ML estimates for materials that may not exist (not simulated directly).

| crystal | space group | functional | bulk modulus K [GPa] |
|---|---|---|---|
| MgSc(CN2)N | P2_1/m | ML-DFT (r2SCAN) | 125 |
| Ba5RhSe4 | I4/mmm | ML-r2SCAN+rVV10 | 40.8 |
| Al2TeO6 | P2_1/c | ML-DFT (r2SCAN) | 183 |
| Ga2Nb4O13 | C2/m | ML-DFT (r2SCAN) | 179 |